# Values estimated by a neural network (not first-principles results)

BN in P63mc, interstitial B
functional: ML-HSE06
remark: further charges may be stable
(+/0) thermodynamic transition level above the valence band edge: 3.02 eV

orthorhombic Fe8Cu8O19 in Pca21, No. 29
functional: ML-HSE06
predicted band gap: 1.29 eV